About these data: all values are estimated by a machine-learned model of the named method and are neither calculated nor measured. Some random noise has been added.

The ML-hybrid DFT (HSE06) result for the binding energy (positive if they attract) (between neutral defects) of an As–C defect pair (AsO–CHf) in o-HfO2 (Pca2_1, #29) is about 2.08 eV.
Based on ML-r2SCAN+rVV10, the relaxed work of separation for the Mo(110)-on-ZrO2(001) (tetragonal zirconia type) interface carrying P at a dose of 1.2e15 cm^-2 (remark: this method failed a lab check: a work of adhesion's change between two substrates) is estimated at 0.40 J/m2.
According to ML-r2SCAN+rVV10, the work of adhesion (energy per area to part the interface into relaxed surfaces, leaving the impurity where the energy is lower) for Ti-terminated Mn5Si3-type Ti5Si3(10-11) coated with Na(110), with 1.40 ML of C at the boundary (remark: this method has passed no lab check, and failed one on pairs that react) equals 1.3 J/m2.
The predicted E_b (energy released on pairing) for neutral pair from neutral constituents for Ni on Al's site next to interstitial Na in rhombohedral LaAlO3 (R-3c), using ML-hybrid DFT (HSE06), is 1.1 eV.
The ML-DFT (r2SCAN) relaxed work of separation for a layer of Os(0001) on a substrate of ZrO2(101) (tetragonal zirconia type) with S at an areal density of 11.0 nm^-2 sandwiched between them (remark: not checked against measurements) is 0.13 J/m2.
For a single C4V defect in diamond cubic Si (Fd-3m) with the Cu interstitial attached, the ML-hybrid DFT (HSE06) trapping energy (energy released when the neutral cluster binds one more neutral interstitial) is 2.2 eV.
Method: ML-hybrid DFT (HSE06); property: Eb for neutral defects (energy cost of separating the pair); structure: a vacancy of Si next to Au on Si's site in Si2N2O (Cmc21); value: 4.40 eV.
The ML-DFT (r2SCAN) data give the dopant segregation energy (best interface site relative to the semiconductor interior, negative if the interface is preferred) for Al on a host lattice site in the interfacial region of YSb/Ge(001) (remark: an idealized interface) as -0.7 eV.
Result for the H-Ni pair (H<sub>O</sub>–Ni<sub>i</sub>) in bixbyite In<sub>2</sub>O<sub>3</sub>, ML-hybrid DFT (HSE06) level, binding energy (positive if they attract) (between neutral defects): 1.0 eV.
In ML-hybrid DFT (HSE06), the binding energy (positive if they attract) (between neutral defects) associated with Na replacing La adjacent to N at an interstitial site (Na_{La}–N_{i}) in hexagonal lanthanum oxide is about 0.3 eV.
The relaxed work of separation (cost per unit area of detaching the film, with the impurity on the more favourable face) obtained with ML-r2SCAN+rVV10 for Pd(111) on rock salt-type CaO(110) with S at an areal density of 12.4 nm^-2 where the two meet (remark: this method failed a lab check: a work of adhesion's change between two substrates) is about 1.30 J/m2.
We consider the Ru_i defect added to the vacancy-centred SnV cluster in diamond-cubic Ge (Fd-3m) (remark: all defects neutral), for which the ML-hybrid DFT (HSE06) interstitial-to-cluster binding energy is 3.1 eV.
Result for Ga on the Si sublattice at the interface of Al on Si(110) (remark: an idealized interface), ML-DFT (r2SCAN) level, dopant segregation energy: -0.98 eV.
Here the Eb for neutral pair from neutral constituents (energy released on pairing) for the Na_W–C_W pair in 2H-tungsten disulfide (P63/mmc) is given by ML-hybrid DFT (HSE06) as about 0.7 eV.
